A fitted model's guesses for real and hypothetical materials (not calculations):

Task: estimate the ML-r²SCAN+rVV10 result for amorphous 42.9Al2O3·57.1SrO (remark: a learned potential made the glass).
Answer: Young's modulus of elasticity 82 GPa

Q: What does ML-r²SCAN+rVV10 give for amorphous 50ZnO·36.4HfO2·6.8La2O3·6.8In2O3 (remark: a learned potential made the glass)?
A: The Young's modulus of elasticity is 106 GPa.